Surrogate-model predictions

Compound, Space group, Case, Method, Remark, Result
GaN, -, Si–Co defect pair (Si_Ga–Coᵢ), ML-DFT-HSE06, -, binding energy (positive if they attract) (Fermi level at mid-gap) -0.51 eV
fluorite-type CoSi₂, Fm-3m, diffusion of Si-site Ta via Si vacancies, surrogate DFT-r2SCAN, -, migration barrier 2.16 eV
m-HfO₂, -, Ba–Mn defect pair (Ba_Hf–Mn_Hf), surrogate DFT-HSE06, -, binding energy (positive if they attract) (Ba_Hf(+1) + Mn_Hf(+1) → Ba_Hf–Mn_Hf(+2)) 0.66 eV
Ge, -, Ba–Sn defect pair (Ba_Ge–Sn_Ge), ML-estimated DFT-HSE06, shallow levels aren't counted, transition level above valence band (+2/+1) 0 eV
2H-MoS2, P63/mmc, Ag on Mo's site next to Re on Mo's site, surrogate DFT-HSE06, shallow levels aren't counted, transition level above valence band (-1/-2) 1.04 eV
m-ZrO₂, -, Lu–Ni defect pair (Lu_Zr–Niᵢ), ML-estimated DFT-HSE06, shallow levels aren't counted, transition level above valence band (-1/-2) 5.16 eV
theta-Al₂O₃, -, Ga–N defect pair (Ga_Al–N_O), surrogate DFT-HSE06, shallow levels aren't counted, transition level above valence band (0/-1) 2.53 eV
3C-SiC, F-43m, "diffusion of C-site O via C vacancies, charge state -2", ML-estimated DFT-HSE06, -, migration barrier 4.22 eV
β-Si3N4, P63/m, Ca on Si's site next to Hf on Si's site, ML-DFT-HSE06, shallow levels aren't counted, transition level above valence band (-1/-2) 1.95 eV
α-quartz SiO₂, -, Ge–P defect pair (Ge_Si–P_Si), surrogate DFT-HSE06, shallow levels aren't counted, transition level above valence band (+1/-1) 5.52 eV
InP, -, Ba–Mg defect pair (Ba_In–Mg_In), ML-predicted DFT-HSE06, shallow levels aren't counted, transition level above valence band (-1/-2) 0.7 eV
ZnSe, -, F–O defect pair (F_Se–O_Se), ML-predicted DFT-HSE06, -, binding energy (positive if they attract) (Fermi level at mid-gap) 0.24 eV